Formula; Space group; System; Functional; Remark; Result
Co3Ru on amorphous SiO2; -; -; ML-r2SCAN; a learned potential made the glass; unrelaxed work of adhesion 0.94 J/m²
Mg5Al2Sn3O14; P-42m; -; ML-r2SCAN, averaged at 300 K, over all directions; -; average hole effective mass 4.0 m_e
MgZn3Ru2O6; C2/m, monoclinic; (13-1) slab; ML-r2SCAN; -; E_ads of NH3 (r2SCAN) -1.57 eV
GaAlNb2O6; Ima2; -; ML-HSE06; -; predicted bandgap energy 1.99 eV
monoclinic Co2Al9(101)/cubic GaN(111)A interface; -; -; ML-r2SCAN+rVV10; this method failed a lab check; ideal work of separation (W_sep) 3.77 J/m²
BaNd6Nb2Te9O40; P6_3, hexagonal; (11-20) slab; ML-r2SCAN; -; surface energy 0.90 J/m²
AgCdAlTe3; Cc, monoclinic; -; ML-r2SCANh; -; ε(0) 9.6
YbMn2As2; P-3m1, trigonal; -; ML-r2SCAN+rVV10; -; bulk elastic modulus 65 GPa